# ML estimates for known or invented materials (not first-principles results)

## BAsO$_{3}$ (Pnma), neutral O vacancy (V$_{O}$), O-rich regime
ML-HSE06 results
defect formation enthalpy ΔH$_{f}$: 4.16 eV

## Rb$_{4}$Ca$_{3}$H$_{10}$ (Cmce)
ML-r2SCAN results
ε$_{s}$: 8.3

## ZrTe$_{2}$/1L arsenene junction
ML-r²SCAN+rVV10 results
unrelaxed work of separation W$_{sep}$: 0.24 J m⁻²

## Zn$_{9}$Al(001) surface (Pmmm)
ML-RPBE results
energy of adsorption of CO (GGA-RPBE): -0.06 eV

## La$_{2}$W$_{3}$Si$_{4}$ (P2$_{1}$/c)
ML-r2SCAN results
ΔE$_{f}$: -0.39 eV atom⁻¹

## FeGaN$_{2}$ (I$\bar{4}$2d)
ML-r²SCAN+rVV10 results
ΔE$_{f}$: -0.36 eV atom⁻¹

## amorphous In19Si9Te72
ML-r²SCAN+rVV10 results
remark: a learned potential made the glass
E-modulus: 21.1 GPa

## CaCO$_{3}$ (10$\bar{1}$4) (calcite type)/Ta (110) interface
ML-r²SCAN+rVV10 with HSE06 band edges results
φ$_{Bn}$: 2.81 eV